Output of a DFT surrogate for materials that may not exist

ML-r2SCAN with HSE06's shift predicts that amorphous silver-tantalum-selenium (4 at.% Ag, 4 at.% Ta and 92 at.% Se) (remark: a learned potential made the glass; this method failed a lab check) has a predicted optical gap E_opt from Tauc extrapolation of 1.14 eV.